Values estimated by a neural network for materials that may not exist.

[ML-r2SCAN with HSE06 band edges] GaN(0001̄) with an Y₂C overlayer (remark: this method failed a lab check): electron barrier = 0.37 eV